Within ML-r²SCAN, Cs2KAs4IrF19 (P-1) is found to have a ΔE to next CB (same spin) of 2.1 eV. Within ML-r2SCAN+U+rVV10, Cl9 Cr1 Ir1 Ni1 Tl1 (P-1) is found to have a ΔE to next CB (same spin) of 0.1 eV. As3 Cu1 Hf1 O11 Tl2 (C2/c) was studied in ML-r²SCAN, where its ΔE to next CB (same spin) equals 0.2 eV. Bi1 Cl7 Gd1 I2 Ti1 (P21) was studied in ML-r2SCAN+U+rVV10, where its ΔE to next CB (same spin) equals 0.0 eV.